ML-hybrid DFT (HSE06) predicts that amorphous Ga0.08Si0.17Te0.54Se0.21 (remark: a learned potential made the glass) has an estimated gap without tail states of 1.6 eV.

ML-hybrid DFT (HSE06) gives amorphous Sb54Al46 oxide (remark: a learned potential made the glass) an estimated gap with tail states of 3.9 eV.

ML-hybrid DFT (HSE06) predicts that amorphous As88Al12 oxide (remark: a learned potential made the glass) has an estimated gap with tail states of 4.5 eV.

ML-DFT (r2SCAN) gives amorphous Si58Mg42 oxynitride with 36% N (remark: a learned potential made the glass) an estimated gap with tail states of 3.3 eV.

ML-DFT (r2SCAN) predicts that amorphous silicon scandium strontium oxynitride (Sc/(Si+Sc+Sr) = 0.1, Sr/(Si+Sc+Sr) = 0.07, N/(N+O) = 0.27) (remark: a learned potential made the glass) has an estimated gap with tail states of 3.4 eV.

ML-r²SCAN+D3 predicts that amorphous Sb0.47Se0.53 (remark: a learned potential made the glass) has an estimated gap without tail states of 1.3 eV.

ML-hybrid DFT (HSE06) gives amorphous As89Ta11 oxide (remark: a learned potential made the glass) an estimated gap with tail states of 4.4 eV.

ML-hybrid DFT (HSE06) predicts that amorphous Si–Se (40 at.% Si and 60 at.% Se) (remark: a learned potential made the glass) has an estimated gap without tail states of 2.8 eV.

ML-hybrid DFT (HSE06) gives amorphous Fe58Mg30Al12 oxynitride with 10% N (remark: a learned potential made the glass) an estimated gap with tail states of 3.6 eV.

ML-hybrid DFT (HSE06) gives amorphous aluminum tantalum oxynitride (Ta/(Al+Ta) = 0.43, N/(N+O) = 0.19) (remark: a learned potential made the glass) an estimated gap with tail states of 3.8 eV.

ML-DFT (r2SCAN) gives amorphous Al oxynitride with 23% N (remark: a learned potential made the glass) an estimated gap with tail states of 3.1 eV.

ML-hybrid DFT (HSE06) gives amorphous Si0.58Ta0.33Hf0.09O2.165 (remark: a learned potential made the glass) an estimated gap with tail states of 5.2 eV.